Crystal  Theory  Electron barrier from the substrate into the film [eV]
cubic CdSe(110) on top of cubic Cu3VS4(110)  ML-r²SCAN+rVV10 with HSE06 band edges  -1.17
Fm-3m BaO(100) on Pmn21 Cu2CdSiSe4(110)  ML-r²SCAN+rVV10 with HSE06 band edges  1.14